Surrogate-model predictions

estimated r²SCAN+rVV10 gives C2/m Nb2Se(001) on P213 RhSi(110) an interfacial work of separation of 1.4 J m⁻².

estimated r²SCAN+rVV10 predicts that a cubic Ag2O(100)/cubic BaZrO3(100) junction has an interfacial work of separation of 1.6 J m⁻².

estimated r²SCAN+rVV10 predicts that Fm-3m GdSb(100) on F-43m GaSb(100) (remark: this method failed a lab check: work of separation) has an interfacial work of separation of 1.2 J m⁻².

estimated r²SCAN+rVV10 predicts that CoAl(110)/cubic perovskite-type KMgF3(110) (remark: this method failed a lab check: a work of adhesion's change between two substrates) has an interfacial work of separation of 0.6 J m⁻².

estimated r²SCAN+rVV10 gives a tetragonal Ga2AsP(112) [zincblende (110)]/hexagonal MoS2(0001) junction an interfacial work of separation of 0.3 J m⁻².

estimated r²SCAN+rVV10 gives a cubic ZrIr3(110)/monoclinic Hf2Te(001) junction an interfacial work of separation of 3.3 J m⁻².

estimated r²SCAN+rVV10 gives a wolframite InNbO4(110)/rhombohedral ZnTiO3(10-14) junction an interfacial work of separation of 1.7 J m⁻².

estimated r²SCAN+rVV10 predicts that an orthorhombic YGe(001)/cubic SrF2(110) junction (remark: this method failed a lab check: work of separation) has an interfacial work of separation of 1 J m⁻².

estimated r²SCAN+rVV10 gives a hexagonal Pm(0001)/tetragonal InGaSb2(112) [zincblende (110)] junction (remark: this method failed a lab check: work of separation) an interfacial work of separation of 2 J m⁻².

estimated r²SCAN+rVV10 predicts that a trigonal NiTe2(0001)/rhombohedral Sb(0001) junction has an interfacial work of separation of 0.4 J m⁻².

estimated r²SCAN+rVV10 gives a MoSi2-type TaNi2(112)/hexagonal Ru(0001) junction an interfacial work of separation of 4.8 J m⁻².

estimated r²SCAN+rVV10 predicts that CoAl(110)/orthorhombic perovskite-type LaScO3(001) (remark: this method failed a lab check: a work of adhesion's change between two substrates) has an interfacial work of separation of 1.6 J m⁻².